# Output of a DFT surrogate for possibly hypothetical materials

ML-r2SCAN+rVV10 run on MgH2(100) (P42/mnm)/TiGe2(111) (Fddd) junction (remark: this method failed a lab check) finished: work of separation (WoS) = 0.94 J m⁻²